Estimated by a model fitted to DFT

Compound	System	Functional	Migration barrier [eV]
4H-SiC	C-vacancy-assisted migration of C-site S, +1 charge state	ML-estimated r2SCAN	4.27
wurtzite ZnO	vanadium interstitial migration, +1 charge state	ML-r2SCAN	0.98